Surrogate-model predictions

| Formula | System | Theory | E_bind (neutral pair from neutral constituents, positive means attraction) [eV] |
|---|---|---|---|
| zincblende SiC | N-Pt pair (NSi–PtSi) | surrogate HSE06 | 1.88 |